Neural-network predictions for materials that may not exist:

Compound  Space group  Theory  Elastic stiffness constant C66 [GPa]
Ti24Si3GeTe12S8  Fmm2  ML-r²SCAN  64
PdP4  P21/c  ML-r²SCAN  40
Ru5Rh4Fe  P4/mmm  ML-r²SCAN  159
FeNi4Zn3  Pmm2  ML-r²SCAN  95
MgEr2ZnS5  I4/mcm  ML-r²SCAN  38
Mg2Ba2Ge3As4O20  Fmmm  ML-r²SCAN  60
GaGe3N5  P21  ML-r²SCAN  100
TaCoN6  P4/mmm  ML-r²SCAN  67
TaTlO4  Pbcn  ML-r²SCAN  54
Ga2Sr5Sb  I4/mcm  ML-r²SCAN  24
Au4Zn3NbMg2Sr2  I4  ML-r²SCAN  28
RhPtRe5Nb5Ti4  P4mm  ML-r²SCAN  90